About these data: all values are estimated by a machine-learned model of the named method and are neither calculated nor measured. Some random noise has been added.

The segregation energy (final minus initial energy as the dopant leaves the semiconductor interior for the best interface site) obtained with estimated r2SCAN for an interface between Hf and Ge(001) containing a single Al interstitial (remark: an idealized interface) is -3.10 eV.
The estimated r2SCAN number for the interface segregation energy (lowest-energy interface site minus semiconductor bulk site) of the Y5Sn3/Si(001) heterointerface hosting an extra B atom between lattice sites (remark: an idealized interface) is -3.1 eV.
The estimated HSE06 functional places the neutral-state binding energy for Li at an interstitial site adjacent to the N_O substitutional defect in bixbyite In2O3 at 2.3 eV.
For the relaxed separation work (lower of the values for leaving the impurity on the film or on the substrate) for the V(110)/lithium niobate-type LiTaO3(10-10) interface with Al at 0.59 monolayer coverage (remark: not checked against measurements), the estimated r2SCAN value is 1.0 J/m2.
Modelling the Ag_i defect at the interface that Si(001) forms with ScCu (remark: an idealized interface) with estimated r2SCAN, one finds that the segregation energy (dopant energy at the best interface site minus that inside the semiconductor) is -2.1 eV.
Estimated HSE06 puts the pair stabilization energy (energy saved by combining two neutral defects into a neutral complex) for substitutional Ca on the Si site adjacent to Cd on the Ge sublattice in SiGe, ordered as zinc blende (the real alloy is random) at 1.8 eV.
The minimum segregation energy (interface minus semiconductor interior, at the most favourable site) that estimated r2SCAN assigns to an extra Cu atom between lattice sites placed at the Sr-on-Si(111) interface (remark: an idealized interface) is -2.0 eV.
Estimated r2SCAN+rVV10 film-substrate work of separation (including relaxation, with the impurity remaining on the surface where it is more stable) for La(111) in contact with Hf-ended HfB2(0001) (aluminium diboride structure) across an interface containing Cr impurities at 5.2e14 cm⁻² (remark: this method has passed no lab check, and failed one on pairs that react): 2.82 J/m².
Here the relaxed work of separation (cost per unit area of detaching the film, with the impurity on the more favourable face) for the Rh(111)/PdCoO2(01-12) (delafossite structure) stack with F at 11.6 atoms per nm² between the layers (remark: not checked against measurements) is given by estimated r2SCAN as 1.45 J/m².
For an overlayer of Pt(001) on MgO(110) (rock salt structure) with 7.4 atoms of Cl per square nanometre at the buried interface (remark: not checked against measurements), the estimated r2SCAN relaxed work of separation (impurity left on the energetically preferred surface) is 0.50 J/m².
Entry for Ba(110) bonded to rock salt-type VC(110) with 1.3e15 P atoms per square centimetre in between (remark: not checked against measurements): estimated r2SCAN relaxed interfacial work of separation = about 0.89 J/m².
For reference, the estimated HSE06 binding energy (drop in energy from two distant neutral defects to one neutral pair) for a single B interstitial next to the Mg_Ga substitutional defect in GaAs (F-43m) is 1.3 eV.
